Surrogate-model predictions

Task: estimate the estimated r²SCAN+rVV10 result for cubic MnS(100) on top of tetragonal CaHCl(001).
Answer: work per unit area to separate the interface into two free surfaces 0.6 J/m2

Q: What does estimated r²SCAN+rVV10 give for tetragonal LaCuOS(102) on top of tetragonal CuInSe$_{2}$(110)?
A: The work per unit area to separate the interface into two free surfaces is 0.8 J/m2.

Task: estimate the estimated r²SCAN+rVV10 result for trigonal Zr$_{5}$Te$_{6}$(11-20) on top of trigonal ZrTe$_{2}$(0001).
Answer: work per unit area to separate the interface into two free surfaces 0.7 J/m2

Q: What does estimated r²SCAN+rVV10 give for trigonal Ag$_{2}$F(01-11) on top of tetragonal MgSiAs$_{2}$(101) (remark: this method failed a lab check: work of separation)?
A: The work per unit area to separate the interface into two free surfaces is 1.6 J/m2.

Task: estimate the estimated r²SCAN+rVV10 result for cubic ZrN(100) on top of monoclinic Nb$_{2}$Se$_{3}$(10-1).
Answer: work per unit area to separate the interface into two free surfaces 1.4 J/m2

Q: What does estimated r²SCAN+rVV10 give for I-42d AgAlSe2(101) on P42/mnm ZnF2(110)?
A: The work per unit area to separate the interface into two free surfaces is 0.5 J/m2.

Q: What does estimated r²SCAN+rVV10 give for Pm-3m YAg(111) on Pm-3m LaPd3(111)?
A: The work per unit area to separate the interface into two free surfaces is 2.3 J/m2.

Task: estimate the estimated r²SCAN+rVV10 result for cubic TiIr$_{3}$(100) on top of tetragonal CaHCl(001) (remark: this method failed a lab check: work of separation).
Answer: work per unit area to separate the interface into two free surfaces 0.9 J/m2

Task: estimate the estimated r²SCAN+rVV10 result for R32 Ni3S2(21-31) on P4/nmm TaMoN(001).
Answer: work per unit area to separate the interface into two free surfaces 1.4 J/m2

Task: estimate the estimated r²SCAN+rVV10 result for orthorhombic AuSn$_{4}$(010) on top of orthorhombic RuSb$_{2}$(101) (remark: this method failed a lab check: work of separation).
Answer: work per unit area to separate the interface into two free surfaces 1.5 J/m2

Q: What does estimated r²SCAN+rVV10 give for tetragonal Cu$_{2}$CdSnS$_{4}$(001) on top of orthorhombic PdS$_{2}$(001)?
A: The work per unit area to separate the interface into two free surfaces is 0.5 J/m2.

Task: estimate the estimated r²SCAN+rVV10 result for pyrochlore Bi$_{2}$Ru$_{2}$O$_{7}$(111) on top of trigonal Hf$_{2}$N$_{2}$S(0001) (remark: this method failed a lab check: work of separation).
Answer: work per unit area to separate the interface into two free surfaces 2.5 J/m2

Q: What does estimated r²SCAN+rVV10 give for trigonal SrGeTeO$_{6}$(11-20) on top of rock-salt LiF(100)?
A: The work per unit area to separate the interface into two free surfaces is 0.6 J/m2.

Task: estimate the estimated r²SCAN+rVV10 result for Fm-3m ZrO2(111) on Fm-3m Be2C(111).
Answer: work per unit area to separate the interface into two free surfaces 0.7 J/m2

Task: estimate the estimated r²SCAN+rVV10 result for fcc Cu(111) on top of tetragonal SrGa$_{4}$(103).
Answer: work per unit area to separate the interface into two free surfaces 2.2 J/m2

Task: estimate the estimated r²SCAN+rVV10 result for Mg-terminated MgB$_{2}$(0001) (aluminium diboride structure) covered by Sb(0001) (remark: this method has passed no lab check, and failed one on pairs that react).
Answer: reversible work per unit area to separate the interface into two free surfaces 0.9 J/m2

Task: estimate the estimated r²SCAN+rVV10 result for cubic Sc$_{3}$InN(110) on top of half-Heusler TmNiSb(110) (remark: this method failed a lab check: work of separation).
Answer: work per unit area to separate the interface into two free surfaces 2.5 J/m2

Q: What does estimated r²SCAN+rVV10 give for L10 MnPt(001) on top of kesterite Cu$_{2}$ZnSnS$_{4}$(100) (remark: this method failed a lab check: work of separation)?
A: The work per unit area to separate the interface into two free surfaces is 2.4 J/m2.

Q: What does estimated r²SCAN+rVV10 give for tetragonal MoSi$_{2}$(001) on top of rock-salt MgO(100) (remark: this method failed a lab check: work of separation)?
A: The work per unit area to separate the interface into two free surfaces is 0.8 J/m2.

Task: estimate the estimated r²SCAN+rVV10 result for Ru(0001) on C(001) (diamond structure) (remark: this method failed its lab check).
Answer: reversible work per unit area to separate the interface into two free surfaces 4 J/m2

Task: estimate the estimated r²SCAN+rVV10 result for P-3m1 TiTe2(0001) on Pnnm Zr2Se(010).
Answer: work per unit area to separate the interface into two free surfaces 1.5 J/m2

Q: What does estimated r²SCAN+rVV10 give for orthorhombic BaPdS$_{2}$(110) on top of rhombohedral MgPSe$_{3}$(0001)?
A: The work per unit area to separate the interface into two free surfaces is 0.3 J/m2.

Task: estimate the estimated r²SCAN+rVV10 result for Fm-3m Cu(111) on Fm-3m Li2Te(111) (remark: this method failed a lab check: work of separation).
Answer: work per unit area to separate the interface into two free surfaces 0.8 J/m2

Q: What does estimated r²SCAN+rVV10 give for A15 Nb$_{3}$Au(100) on top of orthorhombic NbB(010)?
A: The work per unit area to separate the interface into two free surfaces is 4.8 J/m2.

Q: What does estimated r²SCAN+rVV10 give for cubic BP(111)B on top of hexagonal MoTe$_{2}$(0001)?
A: The work per unit area to separate the interface into two free surfaces is 0.4 J/m2.

Q: What does estimated r²SCAN+rVV10 give for Fm-3m YSe(100) on P-4m2 InGaAs2(100) [zincblende (110)] (remark: this method failed a lab check: work of separation)?
A: The work per unit area to separate the interface into two free surfaces is 1.1 J/m2.

Task: estimate the estimated r²SCAN+rVV10 result for Pm-3m AuZn(100) on P4/mmm TiAlN2(110) [rock salt (100)].
Answer: work per unit area to separate the interface into two free surfaces 1.5 J/m2

Task: estimate the estimated r²SCAN+rVV10 result for Pm-3m Ti3AlC(111) on P-3m1 SnSe2(0001) (remark: this method failed a lab check: work of separation).
Answer: work per unit area to separate the interface into two free surfaces 3.2 J/m2

Task: estimate the estimated r²SCAN+rVV10 result for Fd-3m LaRh2(111) on Pm-3m NbRh3(111).
Answer: work per unit area to separate the interface into two free surfaces 3.5 J/m2

Task: estimate the estimated r²SCAN+rVV10 result for fcc Th(100) on top of SiO$_{2}$(100) (I-42d) (remark: this method failed a lab check: work of separation).
Answer: work per unit area to separate the interface into two free surfaces 2.6 J/m2

Task: estimate the estimated r²SCAN+rVV10 result for rhombohedral PdCoO$_{2}$(01-12) on top of cubic Ni$_{3}$Ge(111).
Answer: work per unit area to separate the interface into two free surfaces 2.2 J/m2

Task: estimate the estimated r²SCAN+rVV10 result for hcp Os(0001) on top of orthorhombic Ni$_{3}$B(010).
Answer: work per unit area to separate the interface into two free surfaces 5.4 J/m2